A fitted model's guesses:

- Sn₃Ga₂P (tin gallium phosphide) (space group No. 139): ML-DFT (r2SCAN) formation enthalpy with spin-orbit coupling 0.08 eV atom⁻¹
- YPdS (yttrium palladium sulfide) (space group No. 198): ML-DFT (r2SCAN) formation enthalpy with spin-orbit coupling -1.52 eV atom⁻¹
- Sr₂Ir₄PdSi₃ (strontium iridium palladium silicide) (space group No. 115): ML-DFT (r2SCAN) formation enthalpy with spin-orbit coupling -0.74 eV atom⁻¹
- Sr₂Pt₅Cu₅ intermetallic (space group No. 47): ML-DFT (r2SCAN) formation enthalpy with spin-orbit coupling -0.48 eV atom⁻¹